Estimates, from a fitted model

For each compound: ML-estimated thermal conductivity k [W/m·K]; ML-estimated formation enthalpy [eV atom⁻¹]; ML-estimated polycrystalline bulk modulus [GPa]
Ho2Ni2H 18.6, -0.51, 95
CaLa2O4 2.35, -3.6, 100
Cmc2<sub>1</sub> Ag<sub>2</sub>SiS<sub>3</sub> 0.271, -0.48, 55
BaY<sub>2</sub>S<sub>4</sub> 1.89, -2.5, 65
EuTlAgSb<sub>2</sub> 0.96, -0.53, 39.7
CuSnO2 4.87, -1.3, 70
P2<sub>1</sub>/c LiCoPH<sub>10</sub>CO<sub>10</sub> 1.48, -1.4, 32.6
Eu3NbO7 1.49, -3.4, 138
CsPbBr<sub>0.8</sub>Cl<sub>2.2</sub> 0.373, -1.6, 18.6
SnSi<sub>7</sub> 21.1, 0.00, 88
Sc<sub>2</sub>Ge<sub>2</sub>O<sub>7</sub> 7.2, -2.9, 159
V0.9Mo0.1Cu3Te4 2.87, -0.27, 34.0
Li<sub>2</sub>GdF<sub>5</sub> 2.74, -3.8, 68
NiTeSeO 12.0, -0.56, 65
Li<sub>5</sub>HfF<sub>9</sub> 2.66, -3.5, 60
R-3 Ca<sub>1.008</sub>Mg<sub>0.984</sub>Fe<sub>0.003</sub>Ga<sub>0.002</sub>Mn<sub>0.003</sub>C<sub>2</sub>O<sub>6</sub> 5.8, -2.4, 98
chalcopyrite BeGeP<sub>2</sub> 53, -0.36, 93
AlPSe<sub>4</sub> 2.11, -0.53, 20.9
BaCu9P5 12.1, -0.31, 93
MnTe0.75PSe2.25 3.93, -0.43, 31.3
KAg<sub>5</sub>Te<sub>3</sub> 0.210, -0.33, 36.1
LiVBi 3.56, -0.25, 45.8
KTl<sub>2</sub>Se<sub>3</sub> 0.469, -0.58, 20.0
K<sub>0.27</sub>Cu<sub>0.18</sub>Ag<sub>0.5</sub>InTe<sub>2</sub> 0.61, -0.43, 28.0
Ta<sub>0.15</sub>Nb<sub>1.85</sub>O<sub>5</sub> 2.19, -2.8, 143
Cs<sub>2</sub>CuLaBr<sub>6</sub> 0.332, -1.9, 18.0
NdV<sub>3</sub>Co<sub>3</sub>O<sub>12</sub> 2.38, -2.3, 106
K3ErGe3O9 2.29, -2.4, 61
SrSi<sub>6</sub>MoO<sub>7</sub>F<sub>16</sub> 2.15, -3.3, 28.9
Hg<sub>0.9</sub>Be<sub>0.1</sub>Te 0.79, -0.19, 44.0
Sm<sub>3</sub>Al<sub>5</sub>O<sub>12</sub> 8.3, -3.6, 181
Nd<sub>0.2</sub>Tm<sub>0.8</sub>Sb 10.6, -1.2, 64